Formula	Space group	Functional	Result
BeZr₂BN	P6̄m2, No. 187	ML-r2SCAN, quasi-harmonic to first order	r2SCAN-calculated average linear thermal expansivity at T = 300 K 6.0 10⁻⁶/K
Ac₂SrO₄	Pnma, No. 62	ML-DFT-r2SCAN	orientation-averaged linear expansion coefficient α(300 K) 13.2 10⁻⁶/K